| formula | functional | remark | n-type Schottky barrier [eV] |
|---|---|---|---|
| hexagonal LiPd(10-10) contact on monoclinic LiTa3O8(010) | ML-r2SCAN+rVV10 with HSE06 band edges | this method failed a lab check | 0.57 |
| P63/mmc PtSb(10-11) on Pnma Sb2Se3(100) | ML-r2SCAN+rVV10 with HSE06 band edges | this method failed a lab check | 0.55 |
| trigonal platinum diselenide (0001) contact on cubic Li2AgSb(100) | ML-r2SCAN+rVV10 with HSE06 band edges | this method failed a lab check | 1.15 |
| tetragonal Mn2Au(001) contact on cubic SiC2N4(100) | ML-r2SCAN+rVV10 with HSE06 band edges | this method failed a lab check | 2.99 |
| orthorhombic chrome carbide (001) contact on rhombohedral zinc silicate (11-20) | ML-r2SCAN+rVV10 with HSE06 band edges | this method failed a lab check | 1.41 |
| cubic platinum(111) contact on orthorhombic potassium trisulfide (010) | ML-r2SCAN+rVV10 with HSE06 band edges | this method failed a lab check | 0.77 |
| Fm-3m Ir(100) on I-42m Zr3GeO8(001) | ML-r2SCAN+rVV10 with HSE06 band edges | this method failed a lab check | 2.05 |
| Fm-3m Al(111) on I-42d CuAlSe2(101) | ML-r2SCAN+rVV10 with HSE06 band edges | this method failed a lab check | 1.07 |
| cubic ruthenium aluminide (110) contact on cubic calcium oxide (100) | ML-r2SCAN+rVV10 with HSE06 band edges | this method failed a lab check | 2.35 |
| tetragonal Cr5B3(112) contact on orthorhombic copper zinc silicon sulfide (110) | ML-r2SCAN+rVV10 with HSE06 band edges | this method failed a lab check | 1.46 |
| cubic gold(100) contact on orthorhombic BaB2Se6(001) | ML-r2SCAN+rVV10 with HSE06 band edges | this method failed a lab check | 1.19 |
| Fm-3m Au(111) on P3121 GaPO4(10-12) | ML-r2SCAN+rVV10 with HSE06 band edges | this method failed a lab check | 2.98 |